hexagonal niobium selenide (Nb2Se3) in No. 182 by ML-DFT-r2SCAN -> longitudinal wave speed c_L 4.92 km/s
tetragonal Ge2N in No. 141 by ML-DFT-r2SCAN -> longitudinal wave speed c_L 5.83 km/s
cubic MgRhPdAl intermetallic in No. 216 by ML-DFT-r2SCAN -> longitudinal wave speed c_L 5.41 km/s
tetragonal gadolinium osmium germanide (GdOs2Ge2) in No. 139 by ML-DFT-r2SCAN -> longitudinal wave speed c_L 4.49 km/s
YNiBN in P4/nmm by ML-DFT-r2SCAN -> longitudinal wave speed c_L 7.30 km/s
Na3La2PuSe6 in C2/m by ML-r2SCAN+rVV10 -> longitudinal wave speed c_L 3.60 km/s
orthorhombic manganese indium chromium oxide (MnInCrO4) in No. 74 by ML-r2SCAN+U -> longitudinal wave speed c_L 6.60 km/s
tetragonal CuKBN in No. 129 by ML-DFT-r2SCAN -> longitudinal wave speed c_L 5.11 km/s
triclinic YSr3Sb4As3O22 in No. 1 by ML-DFT-r2SCAN -> longitudinal wave speed c_L 5.84 km/s
tetragonal TaIr3Ga2 intermetallic in No. 123 by ML-DFT-r2SCAN -> longitudinal wave speed c_L 4.93 km/s
tetragonal calcium ruthenium gallium phosphide (CaRu2GaP) in No. 107 by ML-DFT-r2SCAN -> longitudinal wave speed c_L 5.39 km/s
Ti3FeRu2O9 in P63/mmc by ML-r2SCAN+U -> longitudinal wave speed c_L 7.58 km/s
monoclinic Pa4Y4TeS3N8 in No. 12 by ML-DFT-r2SCAN -> longitudinal wave speed c_L 5.01 km/s
rhombohedral AgCa3C4F12 in No. 155 by ML-r2SCAN+U -> longitudinal wave speed c_L 4.14 km/s
tetragonal strontium silver indium germanide (Sr2Ag4InGe3) in No. 115 by ML-DFT-r2SCAN -> longitudinal wave speed c_L 3.75 km/s
MgAl2Se4 in I422 by ML-r2SCAN+rVV10 -> longitudinal wave speed c_L 4.42 km/s